Compound  Space group  Method  Result
LaRhCuGa2  P4/nmm  ML-r2SCAN  ωp 4.20 eV
ZrCo3B2  P4/mmm  ML-PBEsol  formation energy from the elements -0.58 eV atom⁻¹
Gd4Fe30GeBi2P14  P-62m  ML-r2SCAN  formation energy from the elements -0.40 eV atom⁻¹
CoGa3(AsO3)4  R-3  ML-r2SCAN  modulus of rigidity 40.9 GPa